Machine-learning estimates, not calculations

According to estimated HSE06, one Pt atom in place of a host Si atom and substitutional Au on the Si site side by side in 4H-SiC (P63mc) has a complex binding energy for total charge -3 of -0.1 eV.

According to ML-estimated HSE06, a single S atom replacing O next to Re substituting for Al in θ-Al2O3 has a fixed-charge binding energy for Re_Al(0) + S_O(0) → Re_Al–S_O(0) of 0.52 eV.

According to estimated HSE06, a complex of Be substituting for In and Hf at a Ga site in InGaZnO4 (P2/m) (an ordered alloy) has a binding energy (positive if they attract) (Be_In(-1) + Hf_Ga(+1) → Be_In–Hf_Ga(0)) of 0.57 eV.

At the ML-estimated HSE06 level, one Sn atom in place of a host Si atom paired with the Mn interstitial at nearest-neighbour distance in diamond cubic Si (Fd-3m) shows a fixed-charge binding energy (q = +1) of 0.17 eV.